Calculated results with some random noise added

According to approximate r2SCAN, S interstitial carrying total charge 0 in Ga2O3 (C2/m) (β-phase) has a diffusion barrier (along [0 1 0]) of 0.72 eV.
At the approximate HSE06 level, a complex of aluminum substituting for germanium and an As_Ge substitution in diamond-cubic Ge (Fd-3m) shows a defect-pair binding energy for Al_Ge(-1) + As_Ge(+1) → Al_Ge–As_Ge(0) of 0.29 eV.
At the approximate HSE06 level, Cl on the Se sublattice and a vacancy on the Se sublattice side by side in zinc-blende ZnSe (remark: the host may rearrange around Cl_Se–v_Se(+1)) shows a binding energy at E_F = mid-gap of 0.23 eV.
According to approximate HSE06, the V_O-V_O complex in rutile (TiO2) (remark: sensitive to the host's soft mode; v_O–v_O(+4) may not be converged) has a location of ε(+4/0) above the valence band edge of 3.29 eV.
According to approximate HSE06, substitutional O on the As site next to Zn on the Ga sublattice in zinc-blende GaAs (F-43m) (remark: the host may rearrange around O_As–Zn_Ga(-2); at or just beyond a band edge in HSE06) has a location of ε(0/-2) above the valence band edge of 1.26 eV.
According to approximate r2SCAN, Hf_int(+2) in BN (hexagonal, unpaired electrons: 2) has an activation energy for migration (within the (0 0 1) plane) of 1.06 eV.
According to approximate HSE06, C on O's site next to F on O's site in α-Al2O3 (remark: C_O–F_O(-1) has rearranged away from the named sites) has a transition level above valence band (0/-1) of 4.31 eV.
At the approximate HSE06 level, the Zr-on-Hf substitution immediately neighbouring one Li atom in an interstitial position in m-HfO2 (remark: some electrons of Zr_Hf–Li_i(-1) may be the host's own; some electrons of Li_i(-1) may be the host's own) shows a binding energy with the Fermi level at the conduction band's bottom of 0.13 eV.
At the approximate HSE06 level, the C_N-V_N pair carrying total charge 0 in wurtzite AlN shows a kinetic barrier to long-range diffusion (within the (0 0 1) plane) of 5.3 eV.
According to approximate HSE06, a nearest-neighbor pair of a F_i interstitial and F in place of one N atom in wurtzite GaN (remark: F_i can rearrange into a lower defect) has a binding energy (positive if they attract) (F_N(+2) + F_i(-1) → F_N–F_i(+1)) of 2.84 eV.
According to approximate HSE06, the Si_C substitutional defect adjacent to interstitial H in 4H-SiC has a binding energy of the neutral pair of 0.76 eV.
According to approximate HSE06, substitutional La on the Zr site next to substitutional Ti on the Zr site in baddeleyite (ZrO2) (remark: the host may rearrange around La_Zr–Ti_Zr(+2); the host may rearrange around La_Zr(+1)) has a pair binding energy (La_Zr(+1) + Ti_Zr(+1) → La_Zr–Ti_Zr(+2)) of 0.44 eV.
According to approximate HSE06, Hf on Y's site next to N on O's site in C-type Y2O3 has a complex binding energy for total charge +1 of -0.25 eV.
At the approximate HSE06 level, a complex of an Al atom occupying a Si site and a H interstitial in zircon, ZrSiO4 shows a binding energy of the neutral pair of 5.51 eV.
According to approximate HSE06, the F_O substitutional defect as a nearest neighbour of a vacancy left by a missing Si atom in hafnon, HfSiO4 (remark: the host may rearrange around F_O–v_Si(+2); a lower state of F_O–v_Si(+2) may be missing; F_O–v_Si can rearrange into a lower defect; v_Si(+1) can rearrange into a lower defect; the host may rearrange around v_Si(+1); v_Si can rearrange into a lower defect) has a fixed-charge binding energy (q = +2) of 3.36 eV.
According to approximate r2SCAN, Au on interstitial sites [+3] in SnO2 (P42/mnm) (rutile) has an energy barrier for diffusion (excluding formation) (along [0 0 1]) of 1.35 eV.
At the approximate HSE06 level, sulfur on the oxygen site paired with a vacant silicon site in α-quartz SiO2 (remark: S_O–v_Si(-4) may not be converged) shows a transition level for -2/-4 relative to the VBM of 6.98 eV.
At the approximate HSE06 level, the nearest-neighbour pair of a single Al atom replacing Zr and a single F atom replacing O in HfZrO4 (Pc) (an ordered alloy) shows a complex binding energy, Al_Zr(0) + F_O(+1) → Al_Zr–F_O(+1) of 0.4 eV.
At the approximate HSE06 level, the V_O defect and an empty O lattice site on neighbouring sites in hexagonal La2O3 (P-3m1) shows a transition level above valence band (0/-1) of 5.13 eV.
According to approximate r2SCAN, Ge migration by the interstitial mechanism in WS2 (P63/mmc) (bulk 2H, charge 0) (remark: r2SCAN's barrier changed by -0.12 eV from the smaller supercell to the larger, so it may not be converged in the cell's size) has a rate-limiting migration barrier (within the (0 0 1) plane) of 0.64 eV.
At the approximate HSE06 level, the C_S-Ti_Mo pair in bulk 2H-MoS2 shows a E(-1/-2) − E_VBM of 0.74 eV.
At the approximate r2SCAN level, the -3 state of Na_Mg with a neighbouring V_Mg in rock-salt MgO (remark: The guest and the vacancy have formal charges of one sign, so they may repel, and be kept together only by the definition) shows a migration barrier (in all three dimensions) of 2.09 eV.
According to approximate HSE06, substitutional N on the O site as a nearest neighbour of substitutional Si on the Zn site in wurtzite ZnO has a E_B (neutral) of 3.01 eV.
According to approximate HSE06, Te occupying one Si site and Sn occupying one Si site side by side in silicon has a E(+2/+1) − E_VBM of 1.29 eV.